Learned estimates of DFT results for real and hypothetical materials (not calculations).

CdNb on amorphous ZrO2
functional: ML-r2SCAN
remark: a learned potential made the glass; this method failed a lab check
effective work function: 3.8 eV

CH6N6O5 in P-1
functional: ML-r2SCAN+rVV10
estimated band gap: 2.8 eV

InP–Hg0.375Cd0.625S0.0625Se0.9375 heterointerface on a (001) InP substrate
functional: ML-HSE06+SOC
remark: this method failed a lab check
electron barrier from the first layer into the second: -0.7 eV

In0.0625Al0.875Ga0.0625N–AlxGa1−xN (x = 0.0625) heterointerface on a (0001) GaN substrate
functional: ML-HSE06+SOC
remark: this method failed a lab check
electron barrier from the first layer into the second: -0.8 eV

rhombohedral SrSn(BO3)2 in #148
functional: ML-r2SCAN
shear modulus: 53 GPa

monoclinic Ge2O3(TeO3) in #8
functional: ML-r2SCAN
electron effective mass: 0.9 m_e

body-centered cubic rhodium metal(100) surface
functional: ML-r2SCAN
work function: 4.8 eV

orthorhombic La3Gd5O12 in #24
functional: ML-r2SCAN
shear modulus: 52 GPa

CsLa2I7 in Cmmm
functional: ML-HSE06
estimated band gap: 3.1 eV

In0.5Ga0.5P/In0.0625Al0.9375As0.6875P0.3125 on GaAs(110)
functional: ML-HSE06+SOC
remark: this method failed a lab check
hole barrier from the first layer into the second: 0.2 eV

cubic Rb2KGaF6 in #225
functional: ML-r2SCAN
hole mass: 10 m_e

triclinic C13H13VN2O2S in #2
functional: ML-r2SCAN+rVV10
hole mass: 11 m_e

tetragonal ZrMo2O6(110) surface in #136
functional: ML-r2SCAN
adsorption energy of H2O by r2SCAN: -1.2 eV

Ti6N5 in C2/m, neutral N vacancy, N-rich
functional: ML-r2SCAN
formation energy: 3.5 eV

a-SiLaCaOxNy (Si:La:Ca = 69:16:15, O:N = 50:50)
functional: ML-r2SCAN+rVV10
remark: a learned potential made the glass
formation energy: -2.2 eV/atom

CaGe2 on 4H-SiC(000-1)
functional: ML-r2SCAN with HSE06 band edges
remark: this method failed a lab check
electron barrier: 2.9 eV

orthorhombic MgHfF6(110) surface in #31
functional: ML-r2SCAN
ionization potential: 10.1 eV

BaTi2O5 in Pnma, F on O's site, in the growth that favours it most
functional: ML-r2SCAN with HSE06 band edges
remark: further charges may be stable
formation energy with Fermi level in mid gap: -1.2 eV

orthorhombic Ge3S3N2(110) surface in #63, from the bulk band edges
functional: ML-HSE06
ionization potential: 6.5 eV

TaNi4Te2S2 in C2/m, (100) surface
functional: ML-r2SCAN
work function: 4.7 eV

C12H12BN8Tl in P-1
functional: ML-r2SCAN
remark: without LO-TO splitting
highest zone-center phonon: 3263 cm-1

Cs2TaF7 in C2/c
functional: ML-r2SCAN
estimated band gap: 6.2 eV

tetragonal CaAl2Te4 in #125
functional: ML-r2SCAN+rVV10
remark: without LO-TO splitting
highest zone-center phonon: 372 cm-1

P impurity in Ru at T = 700 K
functional: ML-r2SCAN
free energy of segregation to grain boundaries: -1.4 eV

bilayer LuBr(OH)2 (group 62)
functional: ML-r2SCAN+rVV10
remark: this method failed a lab check
work of separation: 0.75 J/m²

Ca4GeP4 in P42/nmc, O on P's site
functional: ML-r2SCAN with HSE06 band edges
remark: further charges may be stable
transition level above valence band (+1/0): 0.7 eV

orthorhombic La3Ti2NbPb2O15 in #62, vacant Pb site (Va_Pb)
functional: ML-HSE06
remark: further charges may be stable
transition level above valence band (0/-1): 1.4 eV

tetragonal KRbErNbO5(001) surface in #129, from the bulk band edges
functional: ML-r2SCAN
remark: 4f levels left out
ionization potential: 3.8 eV

amorphous Mo60Si21Ti11B8 oxide
functional: ML-r2SCAN+rVV10
remark: a learned potential made the glass
Young's modulus: 45 GPa

triclinic YFe3(BiO3)4 in #2
functional: ML-r2SCAN+U
electron effective mass: 10 m_e

1L-SnS2/As(0001) interface
functional: ML-r2SCAN+rVV10 with HSE06 band edges
remark: this method failed a lab check
electron barrier: 0.2 eV

Ni3Ir in P63/mmc, (10-10) surface
functional: ML-RPBE
adsorption energy of N by RPBE: 0.1 eV